In place of calculations or measurements, all entries below give a machine-learned model's estimate of what the named method would yield. Some random noise has been added.

If estimated hybrid DFT (HSE06) is used for interstitial boron added to the vacancy-centred Te2V cluster in diamond cubic Si (Fd-3m) (remark: all defects neutral), the resulting interstitial-to-cluster binding energy is 3.9 eV.
We consider interstitial B next to interstitial Ru in diamond cubic Si (Fd-3m), for which the estimated hybrid DFT (HSE06) binding energy (positive if they attract) (between neutral defects) is 2.4 eV.
Estimated hybrid DFT (HSE06) | the yttrium–cadmium complex (YSi–CdSi) in diamond cubic Si | binding energy (positive if they attract) (between neutral defects) | 1.7 eV
The value we adopt for the estimated hybrid DFT (HSE06) total binding energy (fully separated minus clustered, neutral charge states throughout) of a dopant-vacancy complex of composition Al2InV in diamond cubic Si (Fd-3m) is 3.78 eV.
Here the binding energy (positive if they attract) (between neutral defects) for Ag on Si's site next to Cu on Si's site in zinc-blende SiGe (F-43m, an ordered alloy) is given by estimated hybrid DFT (HSE06) as about 0.8 eV.
Question: For Be on Ge's site next to interstitial Cr in zinc-blende SiGe (F-43m, an ordered alloy), what is the E_b for neutral pair from neutral constituents (isolated defects minus complex) in estimated hybrid DFT (HSE06)? Answer: about 2.0 eV.
For a vacancy whose nearest neighbours include one Si in diamond-cubic germanium with a single titanium interstitial attached, estimated hybrid DFT (HSE06) gives the attachment energy (one extra neutral interstitial joining a neutral cluster, positive if bound) as 3.6 eV.
Next is a vacancy of Si next to Ru on Si's site in diamond cubic Si (Fd-3m), where estimated hybrid DFT (HSE06) puts the binding energy Eb (> 0 is attractive) for neutral defects at 2.2 eV.
Using estimated hybrid DFT (HSE06), we find that the binding energy (positive if they attract) (between neutral defects) for Al on Ge's site next to interstitial H in zinc-blende SiGe (F-43m, an ordered alloy) is 1.9 eV.
At the estimated hybrid DFT (HSE06) level, the association energy (neutral pair from neutral constituents, isolated defects minus complex) for Si-site Mg adjacent to a Sc interstitial in zinc-blende Si0.5Ge0.5 (F-43m, No. 216, ordered alloy structure) is about 2.3 eV.
For reference, the estimated hybrid DFT (HSE06) pairing energy for neutral defects (isolated defects minus complex) for the Cr_Si-Zn_Si associate in zinc-blende Si0.5Ge0.5 (compositionally ordered alloy) is 0.3 eV.
Modelling the complex formed by a Sr substitutional and a Mg substitutional in Si with estimated hybrid DFT (HSE06), one finds that the binding energy of the complex (neutral defects, positive if bound) is 2.23 eV.
